Estimates for ideal, clean interfaces

When a film of LaPd3(100) on Nb2Se9(001) is calculated with estimated r2SCAN+rVV10 (remark: this method failed a lab check: work of separation), the work of separation is 2.3 J/m².
We ran estimated r2SCAN+rVV10 on a film of calcium pyroniobate (110) on dysprosium oxide (110) and found that its work of separation is 1.4 J/m².